Rough figures, taken from calculations and perturbed at random.

The binding energy (positive if they attract) (between neutral defects) obtained with approximate DFT-HSE06 for the (C_Si–B_Si) defect complex in 3C-SiC is 0.13 eV.
In this work, the binding energy (positive if they attract) (between neutral defects) for the (V_O–Mg_Ti) defect complex in anatase (TiO2) at the approximate DFT-HSE06 level is about 4.64 eV.
The approximate DFT-HSE06 functional places the binding energy (positive if they attract) (between neutral defects) for interstitial O next to interstitial O in zinc-blende SiGe (F-43m, an ordered alloy) at about 0.74 eV.
The value we adopt for the approximate DFT-HSE06 binding energy (positive if they attract) (between neutral defects) of the (Ga_i–P_N) defect complex in wurtzite GaN is 0.79 eV.
Approximate DFT-HSE06 | Bi on Si's site next to Sb on Si's site in diamond cubic Si (Fd-3m) | binding energy (positive if they attract) (between neutral defects) | 0.16 eV
In this work, the binding energy (positive if they attract) (between neutral defects) for the (Ta_Zr–Si_Zr) defect complex in monoclinic ZrO2 at the approximate DFT-HSE06 level is -0.22 eV.
